Estimates, from a fitted model

Columns: ML-estimated band gap [eV]; ML-estimated formation enthalpy [eV/atom]; ML-estimated volume per atom [Å³ per atom]; ML-estimated indentation hardness [GPa]
YSrAsO: 1.84, -2.5, 22, 5.5
HoBi2O4F: 2.74, -2.4, 15.1, 3.95
RbRhO2: 1.78, -1.3, 14.8, 5.8
SnZr0.5Ti0.5Se3: 0.74, -1.0, 25, 1.39
Al0.85Fe0.15F3: 5.43, -3.7, 11.6, 5.7
Ce2Co2Se2S3 (I4/mmm, No. 139): 0.82, -1.5, 20, 3.33
LuBi2S4Cl: 1.40, -1.1, 24, 1.42
Cu2ZnGe0.94Si0.06S4: 2.21, -0.59, 18.7, 4.09